Properties predicted by machine learning for materials that may not exist

Calculations on Sc8Ti3OS4 in R-3m with ML-r2SCAN yield a C11 of 174 GPa.